Output of a DFT surrogate for materials that may not exist:

crystal  symmetry  case  functional  ionization energy [eV]
Ir2Si3Se3(01-12) surface  R-3  from the bulk band edges  ML-DFT-HSE06  5.12
HfAlTe3(10-11) surface  R-3  from the bulk band edges  ML-DFT-r2SCAN  5.08
Sb2SiO5(10-1) surface  P2_1  from the bulk band edges  ML-r²SCAN+U  6.31
Ga8InCs3(100) surface  I-4m2  from the bulk band edges  ML-DFT-r2SCAN  2.96